Note: every value here is a machine-learned estimate of the named method's result; none was calculated or measured. Some random noise has been added.

Note on a vacancy decorated with three Sb and one Ge on adjacent substitutional sites in elemental silicon: total binding energy (energy released on assembling the neutral cluster from isolated neutral defects) with ML-predicted HSE06 is about 4.99 eV.
Within the ML-predicted r2SCAN+rVV10 approximation, the relaxed interfacial work of separation for Nb-terminated aluminium diboride-structured NbB₂(0001) coated with Sb(0001), with Cl at an areal density of 6.5 nm^-2 at the boundary (remark: this method has passed no lab check, and failed one on pairs that react) takes the value 0.5 J/m².
What does ML-predicted HSE06 give for the binding energy of the complex (neutral defects, energy cost of separating the pair) of Se on O's site next to interstitial Nb in β-Ga2O3 (C2/m)? -0.7 eV.
The value we adopt for the ML-predicted r2SCAN+rVV10 film-substrate work of separation (including relaxation, with the impurity remaining on the surface where it is more stable) of Co(0001) on Ti-terminated Mn5Si3-structured Ti₅Si₃(0001) with 10.5 atoms/nm² of B trapped beneath the film (remark: this method has passed no lab check, and failed one on pairs that react) is 3.7 J/m².
The ML-predicted r2SCAN dopant segregation energy (positive if the dopant prefers the semiconductor interior to every interface site) for CoSi on Si(111) with Co at an interstitial site at the interface (remark: an idealized interface) is -2.4 eV.
For Au(001) deposited over Cl impurities at 1.1e15 cm⁻² on SiO₂(110) (rutile type) (remark: this method failed a lab check: a work of adhesion's change between two substrates), the separation energy per unit area (after relaxation, impurity kept on the side that minimizes the energy) expected from ML-predicted r2SCAN+rVV10 is about 0.82 J/m².
ML-predicted r2SCAN+rVV10 predicts the interfacial work of separation for an overlayer of Nb(110) on BaO-terminated cubic perovskite-structured BaTiO₃(001) with N at 9.5 atoms per nm² at the buried interface (remark: this method failed a lab check: a work of adhesion's change between two substrates) to be 1.2 J/m².
For reference, the ML-predicted HSE06 binding energy Eb (positive means attraction) for neutral defects for Au at a substitutional site neighboring Pt at an interstitial site (Au_Ge–Pt_i) in α-Ge is 1.24 eV.
